Rough figures, taken from calculations and perturbed at random

## rhombohedral LaAlO3, F_O-H_i pair
approximate HSE06 results
binding energy (positive if they attract) (between neutral defects): 2.98 eV

## zinc-blende InP, selenium substituting for phosphorus next to an indium vacancy
approximate HSE06 results
remark: Se_P–v_In can rearrange into a lower defect; v_In can rearrange into a lower defect
binding energy of the complex formed via Se_P(+1) + v_In(-1) → Se_P–v_In(0): 1.21 eV